ML estimates for possibly hypothetical materials (not first-principles results):

ML-r2SCAN+rVV10 with HSE06 band edges gives H vacancy in ClH4Y(C2O4)(SO4)·H2O (P21/c) (remark: further charges may be stable) a transition level ε(+1/0) measured from the VBM of 1.42 eV.
ML-DD-RSH-CAM predicts that F substituting for S in AuInMoS4 (P21) (remark: further charges may be stable) has a transition level ε(+1/0) measured from the VBM of 0.85 eV.
ML-r2SCAN+rVV10 with HSE06 band edges predicts that F substituting for O in W4O4(PO4)5 (Cc) (remark: further charges may be stable) has a transition level ε(+1/0) measured from the VBM of 1.39 eV.
ML-r2SCAN with HSE06 band edges predicts that Cr on Zn's site in ZnWO4 (P2/c) (remark: further charges may be stable) has a transition level ε(+1/0) measured from the VBM of 3.80 eV.
ML-r2SCAN with HSE06 band edges predicts that Co substituting for Mg in Mg3ZnO4 (Cm) (remark: further charges may be stable) has a transition level ε(+1/0) measured from the VBM of 1.91 eV.
ML-DD-RSH-CAM predicts that Sb substituting for Te in In2TeO6 (P321) (remark: further charges may be stable) has a transition level ε(+1/0) measured from the VBM of 0.93 eV.
ML-DD-RSH-CAM gives Ca on Rb's site in Rb6Na2LiH18Rh3 (Pm) (remark: further charges may be stable) a transition level ε(+1/0) measured from the VBM of 4.92 eV.
ML-r2SCAN with HSE06 band edges gives Ca substituting for Ag in AgGaSe2 (I-42d) (remark: further charges may be stable) a transition level ε(+1/0) measured from the VBM of 1.39 eV.
ML-r2SCAN+rVV10 with HSE06 band edges gives In on Mg's site in Mg2In4SiSnSb8 (I-42m) (remark: further charges may be stable) a transition level ε(+1/0) measured from the VBM of 0.77 eV.
ML-HSE predicts that In substituting for Cd in CdAlSbS (R3m) (remark: further charges may be stable) has a transition level ε(+1/0) measured from the VBM of 1.03 eV.
ML-r2SCAN+rVV10 with HSE06 band edges predicts that the Ca self-interstitial in Ca6Sb3P (P21/c) (remark: further charges may be stable) has a transition level ε(+1/0) measured from the VBM of 1.56 eV.
ML-HSE gives a vacant Ge site in orthorhombic inverse perovskite Ca3GeO (Pnma) (remark: further charges may be stable) a transition level ε(+1/0) measured from the VBM of 0.61 eV.
ML-HSE gives H in an interstitial position in ErBi2O4Cl (P4/mmm) (remark: further charges may be stable; 4f levels left out) a transition level ε(+1/0) measured from the VBM of 2.46 eV.
ML-DD-RSH-CAM gives As on Al's site in InAl2As3 (Cc) (remark: further charges may be stable) a transition level ε(+1/0) measured from the VBM of 1.15 eV.
ML-r2SCAN with HSE06 band edges gives Cl substituting for O in CaPdP2O7 (Imma) (remark: further charges may be stable) a transition level ε(+1/0) measured from the VBM of 1.10 eV.
ML-DD-RSH-CAM predicts that Si substituting for Ga in ZnGa2O4 (Fd-3m) (remark: further charges may be stable) has a transition level ε(+1/0) measured from the VBM of 5.93 eV.
ML-HSE gives Mn substituting for Mg in Mg2Ge3O8 (C2/m) (remark: further charges may be stable) a transition level ε(+1/0) measured from the VBM of 2.08 eV.
ML-HSE gives S substituting for As in Ta4Co5As5 (I-4) (remark: further charges may be stable) a transition level ε(+1/0) measured from the VBM of 1.80 eV.
ML-r2SCAN+rVV10 with HSE06 band edges gives In on Hg's site in Ag2HgGeSe4 (I-42m) (remark: further charges may be stable) a transition level ε(+1/0) measured from the VBM of 0.45 eV.
ML-r2SCAN with HSE06 band edges predicts that C substituting for As in Cu6Hg3As4S12 (R3) (remark: further charges may be stable) has a transition level ε(+1/0) measured from the VBM of 0.15 eV.
ML-HSE gives P substituting for Se in BaSe2 (C2/c) (remark: further charges may be stable) a transition level ε(+1/0) measured from the VBM of 0.19 eV.
ML-DD-RSH-CAM gives a vacant Sb site in Be2Sn2SbP3 (C2) (remark: further charges may be stable) a transition level ε(+1/0) measured from the VBM of 0.43 eV.
ML-r2SCAN+rVV10 with HSE06 band edges predicts that antisite La on the Ba sublattice in BaLa2Ga2As4 (P21/c) (remark: further charges may be stable) has a transition level ε(+1/0) measured from the VBM of 0.68 eV.
ML-HSE predicts that Ce on Hg's site in Cu2HgIn2S5 (Cm) (remark: further charges may be stable) has a transition level ε(+1/0) measured from the VBM of 0.65 eV.
ML-r2SCAN with HSE06 band edges predicts that Se substituting for Br in NdMoO4Br (P-1) (remark: further charges may be stable; 4f levels left out) has a transition level ε(+1/0) measured from the VBM of 1.49 eV.
ML-DD-RSH-CAM predicts that H in an interstitial position in BiTaO4 (Pbcn) (remark: further charges may be stable) has a transition level ε(+1/0) measured from the VBM of 4.20 eV.
ML-HSE gives Mg substituting for Cu in Cu2HgSiSe3S (Cm) (remark: further charges may be stable) a transition level ε(+1/0) measured from the VBM of 1.05 eV.
ML-DD-RSH-CAM gives Sb on Cu's site in Cu2O (Pn-3m) (remark: further charges may be stable) a transition level ε(+1/0) measured from the VBM of 1.31 eV.
ML-HSE gives La on Ba's site in BaMg2Bi2 (P-3m1) (remark: further charges may be stable) a transition level ε(+1/0) measured from the VBM of 1.14 eV.
ML-HSE predicts that a vacant O site in double perovskite Sr2DyNbO6 (remark: further charges may be stable; 4f levels left out) has a transition level ε(+1/0) measured from the VBM of 4.37 eV.
ML-HSE predicts that N substituting for O in ZrGeO4 (I41/a) (remark: further charges may be stable) has a transition level ε(+1/0) measured from the VBM of 1.39 eV.
ML-HSE predicts that antisite Si on the Ga sublattice in CdGa2SiAs4 (I-42m) (remark: further charges may be stable) has a transition level ε(+1/0) measured from the VBM of 1.30 eV.